Machine-learning estimates, not calculations

formula  theory  remark  work of separation (WoS) [J m⁻²]
Zn(0001) coating on TaSi2(11−21)  ML-predicted r²SCAN+rVV10  this method has passed no lab check, and failed one on pairs that react  2.16